Surrogate-model predictions

At the ML-predicted hybrid DFT (HSE06) level, a Ba-on-Hf substitution adjacent to an O-site vacancy in ferroelectric orthorhombic HfO$_{2}$ (remark: shallow levels aren't counted) shows an E(2+/0) - E$_{VBM}$ of 1 eV.